Surrogate-model predictions

Compound, Space group, Case, Functional, Result
monoclinic ZrO2, -, first-neighbour pair formed by an interstitial Fe atom and a single Fe interstitial, ML-predicted HSE06, stabilization energy of the pair in Fe_i(+2) + Fe_i(+3) → Fe_i–Fe_i(+5) -0.78 eV
zincite (ZnO), -, Zn monovacancy adjacent to Te occupying one O site, ML-HSE06, binding energy with the Fermi level at mid-gap 3.05 eV
"SiGe, ordered as zinc blende (the real alloy is random)", -, beryllium replacing a silicon atom paired with oxygen substituting for germanium, ML-predicted HSE06, binding energy of the pair in charge state -1 1.48 eV
α-quartz SiO2, P3221, interstitial K atom directly beside one P atom in place of a host Si atom, surrogate HSE06, defect-pair binding energy for P_Si(-1) + K_i(-1) → P_Si–K_i(-2) 0.51 eV
α-Al2O3, R-3c, substitutional Ga on the Al sublattice paired with a P atom occupying an O site, surrogate HSE06, binding energy of the -3 complex 0.03 eV
HfO2, Pca21, nearest-neighbour pair of the Sn-on-Hf substitution and Zr occupying one Hf site, ML-HSE06, complex binding energy with E_F at mid-gap 0 eV
rutile TiO2, P42/mnm, Te on O's site next to interstitial H, ML-estimated HSE06, binding energy at E_F = mid-gap 0.16 eV
HfZrO4, Pc, "1NN complex of the Hf monovacancy with the Lu-on-Zr substitution, an ordered alloy", estimated HSE06, pair binding energy for a Fermi level at the host's own trapped hole's level 1.18 eV